Estimates for ideal, clean interfaces

## ErMg(100) (Pm3̄m) on top of La₂Zr₂O₇(110) (Fd3̄m)
estimated r2SCAN+rVV10 results
remark: this method failed a lab check: work of separation
work of separation per unit area: 1.39 J/m2

## Cmcm Nb2B3(010) on Fm-3m Ir2P(110)
estimated r2SCAN+rVV10 results
work of separation per unit area: 4.58 J/m2

## Pnma LaInO3(110) on P63/mmc WSe2(0001)
estimated r2SCAN+rVV10 results
work of separation per unit area: 0.4 J/m2

## Pt₃Te₄(0001) (R3̄m) on top of PdGe(011) (Pnma)
estimated r2SCAN+rVV10 results
work of separation per unit area: 0.94 J/m2

## Pm-3m HoHg(110) on Cmcm ZrGe2(021)
estimated r2SCAN+rVV10 results
work of separation per unit area: 2.09 J/m2

## Fm-3m Al(100) on I4/mmm Ba2ZrO4(001)
estimated r2SCAN+rVV10 results
remark: this method failed a lab check: work of separation
work of separation per unit area: 0.97 J/m2

## Mo(111) (Im3̄m) on top of Nb₃Sn(111) (Pm3̄n)
estimated r2SCAN+rVV10 results
work of separation per unit area: 5.34 J/m2

## TiO2-terminated BaTiO₃(001) with an Ir(111) overlayer
estimated r2SCAN+rVV10 results
remark: this method failed a lab check: a work of adhesion's change between two substrates
interface separation energy: 1.71 J/m2

## Co₂FeAl(111) (Fm3̄m) on top of Bi₂Te₃(0001) (R3̄m)
estimated r2SCAN+rVV10 results
remark: this method failed a lab check: work of separation
work of separation per unit area: 2.03 J/m2

## YB-terminated YB₂(112̄1) with a Cu(111) overlayer
estimated r2SCAN+rVV10 results
remark: this method has passed no lab check, and failed one on pairs that react
interface separation energy: 2.92 J/m2

## Cu₃Al(100) (Pmmn) on top of ZrS₃(001) (P2₁/m)
estimated r2SCAN+rVV10 results
remark: this method failed a lab check: work of separation
work of separation per unit area: 0.83 J/m2

## Pd(111) on AlN(11−20) (wurtzite structure)
estimated r2SCAN+rVV10 results
remark: this method failed its lab check
interface separation energy: 2.35 J/m2

## Cmcm YGe3(010) on Fd-3m ZnCr2O4(100)
estimated r2SCAN+rVV10 results
remark: this method failed a lab check: work of separation
work of separation per unit area: 3.08 J/m2

## PtCoO₂(0001) (R3̄m) on top of Ag₂SO₄(001) (Fddd)
estimated r2SCAN+rVV10 results
remark: this method failed a lab check: work of separation
work of separation per unit area: 2.42 J/m2

## Fm-3m Pd(100) on R32 Ni3Se2(10-11)
estimated r2SCAN+rVV10 results
work of separation per unit area: 2.35 J/m2

## Pm-3m Ba3SnO(111) on P63/mmc Nb4AlC3(0001)
estimated r2SCAN+rVV10 results
work of separation per unit area: 2.09 J/m2